# Machine-learning estimates for materials that may not exist (not simulated directly)

Task: estimate the ML-r2SCAN and HSE06 result for ScGa3O6 [C2/c].
Answer: static dielectric constant κ 11.8

Q: What does ML-r2SCAN and HSE06 give for SrGeIrO6 [P312]?
A: The static dielectric constant κ is 13.4.

Task: estimate the ML-hybrid DFT (HSE06) result for Na2Si3O7 [P-421m].
Answer: static dielectric constant κ 5.90

Q: What does ML-r2SCAN+rVV10 give for CaCd2BeTe4 [I-4]?
A: The static dielectric constant κ is 9.7.